Output of a DFT surrogate for real and hypothetical materials (not simulated directly):

a-As0.19Sb0.11S0.7 by ML-r2SCAN+D3 (remark: a learned potential made the glass) => predicted energy gap excluding band tails 1.82 eV
amorphous Si80La13Ta7 oxide by ML-r²SCAN (remark: a learned potential made the glass) => predicted electronic band gap taking tail states into account 4.35 eV
a-Ge0.32Si0.12Te0.4Se0.16 by ML-r2SCAN+D3 (remark: a learned potential made the glass) => predicted energy gap excluding band tails 1.18 eV
amorphous Sb58Sc34Al8 oxide by ML-HSE (remark: a learned potential made the glass) => predicted electronic band gap taking tail states into account 4.03 eV
a-Ge0.34S0.66 by ML-r2SCAN+D3 (remark: a learned potential made the glass) => predicted energy gap excluding band tails 2.30 eV
amorphous Si44Mg43Y13 oxide by ML-HSE (remark: a learned potential made the glass) => predicted electronic band gap taking tail states into account 5.48 eV
a-Al0.25As0.2Se0.15S0.4 by ML-r2SCAN+D3 (remark: a learned potential made the glass) => predicted energy gap excluding band tails 2.13 eV
amorphous silicon tantalum oxynitride (Ta/(Si+Ta) = 0.3, N/(N+O) = 0.18) by ML-HSE (remark: a learned potential made the glass) => predicted electronic band gap taking tail states into account 3.63 eV
amorphous Al45Sr30Si25 oxide by ML-HSE (remark: a learned potential made the glass) => predicted electronic band gap taking tail states into account 5.21 eV
amorphous Ga52Te48 by ML-HSE (remark: a learned potential made the glass) => predicted energy gap excluding band tails 1.82 eV
amorphous As24Si12Te57Se7 by ML-HSE (remark: a learned potential made the glass) => predicted energy gap excluding band tails 1.53 eV
a-Al0.16Ge0.84 by ML-HSE (remark: a learned potential made the glass) => predicted energy gap excluding band tails 1.78 eV
a-Ga0.08Si0.21Sb0.09Se0.52S0.1 by ML-r2SCAN+D3 (remark: a learned potential made the glass) => predicted energy gap excluding band tails 2.01 eV
amorphous La60Al18Ta14Si8 oxide by ML-r²SCAN (remark: a learned potential made the glass) => predicted electronic band gap taking tail states into account 4.18 eV
amorphous silicon aluminum lanthanum oxynitride (Al/(Si+Al+La) = 0.07, La/(Si+Al+La) = 0.03, N/(N+O) = 0.11) by ML-r²SCAN (remark: a learned potential made the glass) => predicted electronic band gap taking tail states into account 3.93 eV
amorphous As59Ga9Se21Te11 by ML-r2SCAN+D3 (remark: a learned potential made the glass) => predicted energy gap excluding band tails 1.31 eV
a-Si0.96Al0.04O1.98 by ML-r²SCAN (remark: a learned potential made the glass) => predicted electronic band gap taking tail states into account 5.23 eV
a-La0.4Al0.3Si0.2Mg0.1O1.55 by ML-r²SCAN (remark: a learned potential made the glass) => predicted electronic band gap taking tail states into account 4.27 eV
a-Si0.71Ta0.24Ti0.05O2.12 by ML-r²SCAN (remark: a learned potential made the glass) => predicted electronic band gap taking tail states into account 3.97 eV
amorphous gallium lanthanum aluminum oxynitride (La/(Ga+La+Al) = 0.19, Al/(Ga+La+Al) = 0.03, N/(N+O) = 0.06) by ML-HSE (remark: a learned potential made the glass) => predicted electronic band gap taking tail states into account 4.08 eV
a-Ga0.13Ge0.33Sb0.23S0.31 by ML-HSE (remark: a learned potential made the glass) => predicted energy gap excluding band tails 1.59 eV
a-Ga0.04Ge0.15As0.08Se0.73 by ML-HSE (remark: a learned potential made the glass) => predicted energy gap excluding band tails 2.26 eV
a-Ge0.31Si0.13As0.2Se0.36 by ML-HSE (remark: a learned potential made the glass) => predicted energy gap excluding band tails 1.79 eV
a-Al0.6La0.4O1.5 by ML-r²SCAN (remark: a learned potential made the glass) => predicted electronic band gap taking tail states into account 4.10 eV
a-Y0.75Ta0.17Te0.08O1.71 by ML-r²SCAN (remark: a learned potential made the glass) => predicted electronic band gap taking tail states into account 3.67 eV
a-Ge0.43Sb0.06Te0.51 by ML-r2SCAN+D3 (remark: a learned potential made the glass) => predicted energy gap excluding band tails 0.95 eV
a-As0.14Sb0.22Se0.64 by ML-HSE (remark: a learned potential made the glass) => predicted energy gap excluding band tails 1.77 eV
a-Y0.43Si0.29Sc0.28O1.65 by ML-r²SCAN (remark: a learned potential made the glass) => predicted electronic band gap taking tail states into account 4.39 eV
amorphous Si8As10S82 by ML-r2SCAN+D3 (remark: a learned potential made the glass) => predicted energy gap excluding band tails 2.43 eV
a-Al0.36Si0.34Y0.2Mg0.1O1.62 by ML-r²SCAN (remark: a learned potential made the glass) => predicted electronic band gap taking tail states into account 4.46 eV
amorphous silicon aluminum oxynitride (Al/(Si+Al) = 0.29, N/(N+O) = 0.4) by ML-HSE (remark: a learned potential made the glass) => predicted electronic band gap taking tail states into account 4.57 eV
amorphous silicon lanthanum oxynitride (La/(Si+La) = 0.5, N/(N+O) = 0.28) by ML-HSE (remark: a learned potential made the glass) => predicted electronic band gap taking tail states into account 4.24 eV